Within ML-r2SCAN+rVV10 and r2SCAN, Ca2Cd2TeSe3 (C2, no. 5) is found to have a highest thickness coupling coefficient k_t² of 4.19 %.